# Output of a DFT surrogate (not first-principles results)

When the (201) surface of monoclinic Ag2HgSnTe2Se2 (space group C2) is calculated with ML-r2SCAN+rVV10, the surface energy per unit area is 0.37 J m⁻².

We ran ML-r2SCAN on Ge0.46Se0.2S0.34 glass (remark: a learned potential made the glass) and found that its static relative permittivity is 16.2.

When cubic RaSr2Ta3O9 (space group Pm-3m) is calculated with ML-r2SCAN, the estimated band gap is 0.00 eV.

We ran ML-r2SCAN+U+rVV10 on Cs4VCoPb2Br13 (space group P21) and found that its estimated band gap is 1.66 eV.

When the hafnium–tellurium anti-site defect pair in orthorhombic HfTeO4 (space group Cmcm) (charge: 0) is calculated with ML-r2SCAN+rVV10, the E_f (close antisite pair) is 1.86 eV.

We ran ML-r2SCAN+rVV10 on tetragonal In2GeSe (space group I-42d) and found that its r2SCAN-BTE orientationally averaged lattice thermal conductivity at 300 K in the isotopically pure limit is 6.3 W/mK.

When triclinic Na16TlCd2 (space group P-1) is calculated with ML-r2SCAN, the estimated band gap is 0.00 eV.

We ran ML-r2SCAN on Sc3Ta2NbO12 (space group I-42d) and found that its enthalpy of formation is -3.40 eV atom⁻¹.

We ran ML-r2SCAN+rVV10 on Pm-3m ScAl3(110) on I41/amd TiO2(112) (remark: this method failed a lab check) and found that its W_sep is 1.70 J m⁻².

When GeTeS4 (space group P63/mmc) is calculated with ML-r2SCAN+rVV10, the bare plasma frequency ωpl is 0.82 eV.

We ran ML-r2SCAN+rVV10 with HSE06 band edges on TaNi2(001)/BaZrN2(001) (remark: this method failed a lab check) and found that its n-type Schottky barrier is 0.36 eV.

When tetragonal ordered Ta0.5Nb0.5O2 (space group I41) is calculated with ML-r2SCAN, the ε_inf is 10.3.

We ran ML-r2SCAN+rVV10 on a MoSi2(110) contact to 1L-TiS3 and found that its energy per unit area to separate the interface into unrelaxed slabs is 1.65 J m⁻².

When triclinic Se5Ag2Ir2O12 (space group P1) is calculated with ML-r2SCAN, the shear elastic modulus is 23.5 GPa.

We ran ML-HSE06 on H(i) in trigonal Te (space group P3121) (remark: further charges may be stable) and found that its (+/0) defect level above the top of the valence band is 0.55 eV.

When the CaHfO3–SrHfO3 heterointerface, strained to SrSnO3 (001) is calculated with an ML model of a dielectric-dependent hybrid + SOC (remark: this method failed a lab check), the valence band discontinuity ΔEv (positive if higher in CaHfO3) is 0.11 eV.

We ran ML-r2SCAN on tetragonal LuFrZrS4 (space group P4122) and found that its estimated band gap is 1.93 eV.

We ran ML-r2SCAN+rVV10 on the interface between Ca(001) and YOF(0001) (remark: this method failed a lab check) and found that its W_sep is 0.42 J m⁻².

When Au(111) on Al2SiO5(001) (andalusite structure) is calculated with ML-r2SCAN+rVV10 with HSE06 band edges, the n-type Schottky barrier is 4.22 eV.

When monolayer phosphorene on In(101) is calculated with ML-r2SCAN+rVV10 with HSE06 band edges (remark: this method failed a lab check), the n-type Schottky barrier is 0.33 eV.

We ran ML-r2SCAN on a single silver impurity atom in Rh and found that its enthalpy of solution from the pure element is 1.13 eV.

We ran ML-r2SCAN and r2SCAN+rVV10 on K2As5 (space group Cmcm) and found that its static εr is 9.2.

We ran ML-r2SCAN+rVV10 on orthorhombic ZrGe2SbAs7 (space group Cmcm) and found that its bare plasma frequency ωpl is 2.05 eV.

We ran ML-r2SCAN with hybrid band edges on the Pr2Zr2O7/GaN insulator-semiconductor interface (remark: a learned potential made the glass; this method failed a lab check; 4f levels left out) and found that its conduction band offset (Pr2Zr2O7 minus GaN) is 1.57 eV.